Surrogate-model predictions

formula & space group & system & method & remark & result \\
\hline
diamond (C) & - & complex formed by tin on a lattice site and a nickel interstitial & ML-DFT-HSE06 & - & pair binding energy (positive if bound) for neutral pair from neutral constituents 0.55 eV \\
tetragonal ZrO$_{2}$ & - & migration of the Cl$_\text{O}$–V$_\text{O}$ pair, singly positive & ML-predicted DFT-r2SCAN & - & migration barrier 2.43 eV \\
3C-SiC & - & complex formed by a germanium dopant on a silicon site and a tellurium dopant on a carbon site & ML-estimated DFT-HSE06 & - & pair binding energy (positive if bound) for Fermi level at the valence band maximum -0.12 eV \\
corundum (Al$_{2}$O$_{3}$) & - & complex formed by a germanium dopant on an aluminum site and a nitrogen interstitial & ML-estimated DFT-HSE06 & shallow levels aren't counted & (+3/+2) thermodynamic transition level above the valence band edge 1 eV \\
α-quartz GeO$_{2}$ & - & migration of the Se$_\text{O}$–V$_\text{O}$ pair, doubly positive & ML-estimated DFT-r2SCAN & - & migration barrier 2.93 eV \\
hexagonal La$_{2}$O$_{3}$ & P$\bar{3}$m1, #164 & complex formed by a magnesium dopant on a lanthanum site and a vanadium interstitial & ML-DFT-HSE06 & - & pair binding energy (positive if bound) for (Mg$_\text{La}$-vanadium$_\text{i}$)$^{+1}$ formed from Mg$_\text{La}^{-1}$ + vanadium$_\text{i}^{+2}$ 1.05 eV \\
polar orthorhombic HfO$_{2}$ & - & boron interstitial migration, singly positive & ML-estimated DFT-HSE06 & - & migration barrier 1.28 eV \\
ZnSe & F-43m & Sn migration by the interstitial mechanism, zinc-blende, charge 0 & surrogate DFT-r2SCAN & - & migration barrier 0.67 eV \\